Estimated by a model fitted to DFT

At the ML-predicted r²SCAN+rVV10 level, Ba2Nb5O9(001) on top of NiCl2(0001) (remark: this method failed a lab check: work of separation) shows a work of separation of 0.8 J/m².
At the ML-predicted r²SCAN+rVV10 level, Fm-3m Ir2P(100) on P-6m2 MoP(0001) shows a work of separation of 6.5 J/m².
At the ML-predicted r²SCAN+rVV10 level, C2/m CuAl(001) on Pbcn FeAl3Si2(001) shows a work of separation of 3 J/m².
According to ML-predicted r²SCAN+rVV10, Mo(110) on top of FePt(001) has a work of separation of 5.4 J/m².
At the ML-predicted r²SCAN+rVV10 level, PrHg(110) on top of NbPd3(112) shows a work of separation of 2.8 J/m².
At the ML-predicted r²SCAN+rVV10 level, CaAg(111) on top of W2C(111) shows a work of separation of 2.6 J/m².
According to ML-predicted r²SCAN+rVV10, Fe3C(110) on top of CoSn2(110) has a work of separation of 2.8 J/m².
At the ML-predicted r²SCAN+rVV10 level, Hf(0001) on top of Sn(100) shows a work of separation of 2.9 J/m².
According to ML-predicted r²SCAN+rVV10, I41/amd MoB(001) on P63/mmc MnAs(10-10) has a work of separation of 2.3 J/m².
At the ML-predicted r²SCAN+rVV10 level, BaO2(001) on top of K2O(111) shows a work of separation of 0.4 J/m².
At the ML-predicted r²SCAN+rVV10 level, Sc3InN(100) on top of Be2C(111) (remark: this method failed a lab check: work of separation) shows a work of separation of 1.5 J/m².
According to ML-predicted r²SCAN+rVV10, W5Si3(100) on top of AlGaN2(010) [wurtzite (10-10)] (remark: this method failed a lab check: work of separation) has a work of separation of 1.9 J/m².
According to ML-predicted r²SCAN+rVV10, LaZn(100) on top of Ba2SnO4(001) (remark: this method failed a lab check: work of separation) has a work of separation of 1.2 J/m².
At the ML-predicted r²SCAN+rVV10 level, ZrTe3(001) on top of SrZnF4(001) (remark: this method failed a lab check: work of separation) shows a work of separation of 0.3 J/m².
According to ML-predicted r²SCAN+rVV10, Ta2N(10-10) on top of ScPd3(100) has a work of separation of 3.7 J/m².
According to ML-predicted r²SCAN+rVV10, P63/mmc Hf2S(10-12) on P63mc CdS(10-10) (remark: this method failed a lab check: work of separation) has a work of separation of 2.2 J/m².
At the ML-predicted r²SCAN+rVV10 level, ZrOS(100) on top of SrTiO3(100) shows a work of separation of 2.4 J/m².
At the ML-predicted r²SCAN+rVV10 level, V2C(111) on top of NbPd3(101) shows a work of separation of 5.2 J/m².
According to ML-predicted r²SCAN+rVV10, Sc3InN(110) on top of SrBi2O4(100) (remark: this method failed a lab check: work of separation) has a work of separation of 1.3 J/m².
At the ML-predicted r²SCAN+rVV10 level, F-43m GaSb(100) on Pm-3m CsAu(110) shows a work of separation of 0.7 J/m².
At the ML-predicted r²SCAN+rVV10 level, ZrSi2(010) on top of BaTe2(100) (remark: this method failed a lab check: work of separation) shows a work of separation of 1.7 J/m².
At the ML-predicted r²SCAN+rVV10 level, Na(111) on top of Ti2GaN(0001) shows a work of separation of 1.6 J/m².
At the ML-predicted r²SCAN+rVV10 level, Hf2S(0001) on top of YH2(111) shows a work of separation of 2.3 J/m².
According to ML-predicted r²SCAN+rVV10, fcc Co(110) on top of GaAs(110) (remark: this method failed a lab check: work of separation) has a work of separation of 2.3 J/m².